Q: What does ML-r²SCAN give for Ho$_4$RhGa$_{12}$ (R-3)?
A: The interband ε2 (5 eV) is 8.23.

Task: estimate the ML-r²SCAN result for the (011) surface of BaMg5Ru2 (Immm).
Answer: tensile surface stress averaged over directions 0.59 N/m

Task: estimate the ML-r²SCAN result for K4ScAl5Ge2Pt5 (Pm).
Answer: universal anisotropy index 1.83

Task: estimate the ML-r²SCAN+rVV10 result for CuAu(101) on YB2(10−11) (aluminium diboride structure) (remark: this method failed a lab check).
Answer: work of adhesion (at most twice the metal's surface energy) 2.60 J/m²

Task: estimate the ML-r²SCAN result for GdPdMg (P-62c).
Answer: bulk over shear modulus 3.09

Q: What does ML-r²SCAN give for Na2ZnIrO4 (Pmn21) (at 300 K)?
A: The lattice thermal conductivity in 100 nm grains is 4.9 W/(m K).

Task: estimate the ML-r²SCAN result for Ca$_5$LaMg$_4$ (P4/mmm) (remark: probably metallic, and in good metals electrons carry most of the heat).
Answer: minimum lattice thermal conductivity 0.525 W/(m K)

Q: What does ML-r²SCAN give for YAg$_3$PdO$_4$ (Pnma) (at 300 K)?
A: The frequency below which heat is carried (90%) is 247 cm-1.

Q: What does ML-r²SCAN give for La$_2$Pd$_7$ (Cmcm)?
A: The reflectance (650 nm) is 54.7 %.

Q: What does ML-r²SCAN give for Zr$_2$Pd$_3$Li (P4mm)?
A: The wavelength (dip in reflectance) is 547 nm.

Task: estimate the ML-r²SCAN result for V$_5$Pd$_4$Rh$_8$Au (C2/m).
Answer: states at Fermi level with spin-orbit coupling 0.74 per eV per atom

Task: estimate the ML-r²SCAN result for Co$_2$TiPd (P6$_3$/mmc).
Answer: largest atomic moment 1.67 μB

Q: What does ML-r²SCAN shifted to the HSE06 gap give for Na$_3$Sr$_2$Ge$_6$As$_3$O$_{22}$ (C2/c)?
A: The refractive index at long wavelengths is 1.73.

Task: estimate the ML-r²SCAN+U result for KB$_3$Mo$_2$O$_{11}$ (P2$_1$).
Answer: elastic constant (C66) 24.6 GPa

Task: estimate the ML-r²SCAN+rVV10 result for HfO(C$_2$O$_4$) (C2/c).
Answer: distance to the next valence band 0.097 eV

Q: What does ML-r²SCAN+rVV10 shifted to the HSE06 gap give for Tl2HfBr2Cl4 (I4/mmm)?
A: The refractive index at 589 nm (across c) is 2.09.

Task: estimate the ML-r²SCAN + spin-orbit coupling result for C$_{28}$H$_{28}$Br$_6$Pt$_2$N$_4$O$_2$Ta$_2$ (P-1).
Answer: r2SCAN gap with the coupling 1.93 eV

Q: What does ML-r²SCAN give for Si$_7$Mo$_4$As$_6$P$_2$Rh$_8$ (Pc)?
A: The density is 7.94 g/cm³.

Task: estimate the ML-r²SCAN+rVV10 result for NaCa$_2$Nb$_3$N$_3$ (Pccm).
Answer: Young's modulus 114 GPa

Task: estimate the ML-r²SCAN result for CaTm$_2$O$_4$ (Pnma) (at 300 K).
Answer: tunnelling percent of conductivity 15.0

Task: estimate the ML-r²SCAN+rVV10 result for Tl$_4$PdP$_2$S$_8$ (P-1) (at 300 K).
Answer: lattice thermal conductivity (c) 0.39 W/(m K)

Task: estimate the ML-r²SCAN result for Ti3TeS8 (R-3m).
Answer: r2SCAN gap without the coupling 0.38 eV

Q: What does ML-r²SCAN give for TiPt$_6$Al (P4/mmm)?
A: The elastic constant (C11) is 359 GPa.

Task: estimate the ML-r²SCAN+rVV10 shifted to the HSE06 gap result for C$_6$H$_{13}$N$_3$O$_9$Te$_2$ (P-1).
Answer: efficiency of an ideal solar cell 0.5 μm thick by direct absorption 0.0 %